Estimated by a model fitted to DFT

{"formula": "Pt(001) on LiYF4(112) (scheelite structure)", "xc": "ML-r2SCAN+rVV10", "remark": "this method failed a lab check: a work of adhesion's change between two substrates", "work of interfacial separation per unit area [J m-2]": 0.51}
{"formula": "Fm3̄m Fe₃Si (111) on a P4/mmm K₂PtCl₄ (100) substrate", "xc": "ML-r2SCAN+rVV10", "remark": "this method failed a lab check: work of separation", "interface separation energy [J m-2]": 0.76}
{"formula": "I4/mmm Y₂BiO₂ (001) on a Pnma CaTiO₃ (010) substrate", "xc": "ML-r2SCAN+rVV10", "remark": "this method failed a lab check: work of separation", "interface separation energy [J m-2]": 2.93}
{"formula": "Fm3̄m K₂SiF₆ (110) on a Cmce BaSiN₂ (010) substrate", "xc": "ML-r2SCAN+rVV10", "interface separation energy [J m-2]": 0.37}
{"formula": "Fm3̄m Co₂MnGe (100) on a Cmmm BiTi₈O₇ (010) substrate", "xc": "ML-r2SCAN+rVV10", "interface separation energy [J m-2]": 2.95}
{"formula": "I4̄2m Cu₂HgSiTe₄ (001) on a F4̄3m CdS (100) substrate", "xc": "ML-r2SCAN+rVV10", "interface separation energy [J m-2]": 1.2}
{"formula": "Pm3̄n Nb₃Ge (111) on a Pm3̄n W (111) substrate", "xc": "ML-r2SCAN+rVV10", "interface separation energy [J m-2]": 6.16}
{"formula": "Pnnm PtGe₂ (010) on a P4₁2₁2 Ti₅Si₄ (001) substrate", "xc": "ML-r2SCAN+rVV10", "interface separation energy [J m-2]": 2.54}
{"formula": "Fm-3m PtIn2(110) on P63/mmc VP(10-10)", "xc": "ML-r2SCAN+rVV10", "interface separation energy [J m-2]": 1.76}
{"formula": "P6̄2m Pd₂Si (101̄0) on a P6/mmm ScB₂ (0001) substrate", "xc": "ML-r2SCAN+rVV10", "interface separation energy [J m-2]": 3.8}
{"formula": "Fm-3m ZrB12(111) on P63/mmc WSe2(0001)", "xc": "ML-r2SCAN+rVV10", "remark": "this method failed a lab check: work of separation", "interface separation energy [J m-2]": 0.41}
{"formula": "Fm3̄m Au (111) on a Pm3̄m NdZn (111) substrate", "xc": "ML-r2SCAN+rVV10", "interface separation energy [J m-2]": 2.99}